{"compound": "rhombohedral SrBa2TeO6", "space_group": "R-3", "system": "K-on-Ba substitution, growth conditions most conducive to defect formation", "method": "ML-r²SCAN with HSE06 band edges", "remark": "further charges may be stable", "midgap formation energy [eV]": -0.69}
{"compound": "film of Zn (0001) on NaTaO3 (001) (orthorhombic perovskite structure)", "method": "ML-r²SCAN+rVV10 with HSE06 band edges", "E_c − E_F at the interface [eV]": 0.13}